Neural-network predictions (not simulated directly):

formula; symmetry; method; crystal density [g/cc]
trigonal Np₁₀Pb₃Te₃; P3̄1m, No. 162; ML-r2SCAN+rVV10; 12
ScTi8C6N9; C2/m; ML-r2SCAN; 4.1
tetragonal ScZrCN; P4/mmm, No. 123; ML-r2SCAN; 5.4
tetragonal LaPdAuCa₂; P4/nmm, No. 129; ML-r2SCAN; 6.2
Rh2SiSe5; Pbam; ML-r2SCAN+rVV10; 6.3
BaMg2H6; P4/mmm; ML-r2SCAN; 2.7
monoclinic CaYB₃O₇; P2₁, No. 4; ML-r2SCAN; 3.8
triclinic C₁₂H₁₀ClNO; P1̄, No. 2; ML-r2SCAN+rVV10; 1.5
orthorhombic La₆AuGe₂; Immm, No. 71; ML-r2SCAN; 7.0
orthorhombic Nb₃AlSi₂Sb₃; Pmmn, No. 59; ML-r2SCAN; 7.3
monoclinic Rb₃Cu₂PdF₉; C2, No. 5; ML-r2SCAN+U; 4.9
La2Ni2Ge; Cmmm; ML-r2SCAN; 7.3
monoclinic Ni₁₅Te₆As₉Pt₅; Pm, No. 6; ML-r2SCAN+rVV10; 10
tetragonal Gd₂AuBi₄; P4̄m2, No. 115; ML-r2SCAN+rVV10; 11
β-K2SO4-type Cs₂ZnCl₄; -; ML-r2SCAN+rVV10; 3.5
monoclinic Sr₂Pd₆IrSi; C2/m, No. 12; ML-r2SCAN; 8.7
C5H8AlF3N2; P21/m; ML-r2SCAN+rVV10; 1.7
trigonal Rb₃SrCd₂F₉; P3̄m1, No. 164; ML-r2SCAN; 4.4
Ca11(GeN2)2N6; P42/mnm; ML-r2SCAN; 3.2
monoclinic Nb₂WPt₈; C2/m, No. 12; ML-r2SCAN; 19
trigonal Ti₃NbSb₂C₂; P3m1, No. 156; ML-r2SCAN; 6.9
orthorhombic LaRu₁₀Si₂; Immm, No. 71; ML-r2SCAN; 10
tetragonal LiAlO₂; I4̄2d, No. 122; ML-rev-vdW-DF2; 2.7
tetragonal AgPtF₄; I4/mcm, No. 140; ML-r2SCAN; 7.5
monoclinic K₃InF₆; P2₁/c, No. 14; ML-r2SCAN; 3.3
trigonal Ba₂Pb₂BrCl; P3̄m1, No. 164; ML-r2SCAN+rVV10; 6.1
monoclinic La₂YCoO₆; P2₁/c, No. 14; ML-HSE06; 6.7
monoclinic Ag₂Ba₂US₅; C2/m, No. 12; ML-r2SCAN; 5.7
monoclinic B₆C; C2/m, No. 12; ML-r2SCAN; 2.6
monoclinic Cr₂Ga₁₄Ni₇C; C2/c, No. 15; ML-r2SCAN; 7.5
cubic Li₃TlV₂O₈; P4₃32, No. 212; ML-r2SCAN; 4.6
triclinic Cs₃Hf₃Mn₂Ni₃S₁₁; P1̄, No. 2; ML-r2SCAN; 5.1